## Cd7ZnTe8 in F-43m, No. 216, Sb_Te center
an ML model of the study of a defect (r²SCAN+rVV10, against HSE06's band edges) results
remark: further charges may be stable
defect's formation energy in mid-gap, under the growth that favours it: 0.6 eV

## RbPTeO5 in P-1, No. 2, S_i center
an ML model of the study of a defect (r²SCAN, against HSE06's band edges) results
remark: further charges may be stable
defect's formation energy in mid-gap, under the growth that favours it: 3.6 eV

## Mg5Al4S11 in Fm-3m, interstitial Pt
an ML model of the study of a defect (r²SCAN, against HSE06's band edges) results
remark: further charges may be stable
defect's formation energy in mid-gap, under the growth that favours it: 2.7 eV

## SmTaO4 in I4_1/a, No. 88, Ta_Sm center, in the growth that favours it most
ML-r²SCAN with HSE06 band edges results
remark: further charges may be stable
formation energy with Fermi level in mid gap: -0.7 eV

## Fe3Ti2O7 in Cmc21, Ga on Ti's site
an ML model of the study of a defect (r²SCAN, against HSE06's band edges) results
remark: further charges may be stable
defect's formation energy in mid-gap, under the growth that favours it: 0.1 eV

## MgCN2 in R-3m, S on N's site, in the growth that favours it most
ML-r²SCAN with HSE06 band edges results
remark: further charges may be stable
formation energy with Fermi level in mid gap: 4.7 eV

## Sr2SiO4 in Pnma, No. 62, O_i center, in the growth that favours it most
ML-r²SCAN with HSE06 band edges results
remark: further charges may be stable
formation energy with Fermi level in mid gap: 1.9 eV

## La6Ag2Te9O29 in Pnma, No. 62, O_i center, in the growth that favours it most
ML-r²SCAN with HSE06 band edges results
remark: further charges may be stable
formation energy with Fermi level in mid gap: 0.6 eV

## As2Te2Se in R-3m, interstitial S
an ML model of the study of a defect (r²SCAN+rVV10, against HSE06's band edges) results
remark: further charges may be stable
defect's formation energy in mid-gap, under the growth that favours it: 1.6 eV

## MgZnTe2 in Pc, No. 7, Mg_Zn center, in the growth that favours it most
ML-r²SCAN+rVV10 with HSE06 band edges results
remark: further charges may be stable
formation energy with Fermi level in mid gap: 0.0 eV

## Ca2ZrTiSi2O10 in P-1, Ga on Zr's site, in the growth that favours it most
ML-r²SCAN with HSE06 band edges results
remark: further charges may be stable
formation energy with Fermi level in mid gap: 0.7 eV

## YNiBi in F-43m, No. 216, Va_Ni center, in the growth that favours it most
ML-r²SCAN with HSE06 band edges results
remark: further charges may be stable
formation energy with Fermi level in mid gap: 0.2 eV

## CaMg2N2 in P-3m1, No. 164, Er_Ca center, in the growth that favours it most
ML-r²SCAN with HSE06 band edges results
remark: further charges may be stable
formation energy with Fermi level in mid gap: 0.3 eV

## MgBe3S4 in P-43m, No. 215, Va_Mg center, in the growth that favours it most
ML-r²SCAN+rVV10 with HSE06 band edges results
remark: further charges may be stable
formation energy with Fermi level in mid gap: 1.1 eV

## Ca2ZnO3 in Pnma, Zn on Ca's site, in the growth that favours it most
ML-r²SCAN with HSE06 band edges results
remark: further charges may be stable
formation energy with Fermi level in mid gap: 0.7 eV

## Cd3MgS4 in P-43m, No. 215, Cd_i center, in the growth that favours it most
ML-r²SCAN with HSE06 band edges results
remark: further charges may be stable
formation energy with Fermi level in mid gap: 1.0 eV

## Li4TaNb3O12 in R3, Ni on Ta's site, in the growth that favours it most
ML-r²SCAN with HSE06 band edges results
remark: further charges may be stable
formation energy with Fermi level in mid gap: 1.8 eV

## Zn2TeS in P3m1, interstitial S, in the growth that favours it most
ML-r²SCAN+rVV10 with HSE06 band edges results
remark: further charges may be stable
formation energy with Fermi level in mid gap: 2.0 eV

## Ba3(BO3)As in P6_3/mmc, No. 194, H_i center, in the growth that favours it most
ML-r²SCAN with HSE06 band edges results
remark: further charges may be stable
formation energy with Fermi level in mid gap: 1.1 eV

## Ru2Ge3 in Pbcn, Sb on Ge's site, in the growth that favours it most
ML-r²SCAN with HSE06 band edges results
remark: further charges may be stable
formation energy with Fermi level in mid gap: 0.7 eV

## InSe in P6_3/mmc, No. 194, Mg_In center
an ML model of the study of a defect (r²SCAN+rVV10, against HSE06's band edges) results
remark: further charges may be stable
defect's formation energy in mid-gap, under the growth that favours it: 1.0 eV

## Cu2In2SeS3 in C2, No. 5, F_Se center, in the growth that favours it most
ML-r²SCAN with HSE06 band edges results
remark: further charges may be stable
formation energy with Fermi level in mid gap: 0.9 eV

## Ga6Ge4PtSeS3 in P21, Ge vacancy, in the growth that favours it most
ML-r²SCAN+rVV10 with HSE06 band edges results
remark: further charges may be stable
formation energy with Fermi level in mid gap: 1.9 eV

## CuCoAlS3 in Cm, No. 8, Cu_Al center, in the growth that favours it most
ML-r²SCAN with HSE06 band edges results
remark: further charges may be stable
formation energy with Fermi level in mid gap: 0.2 eV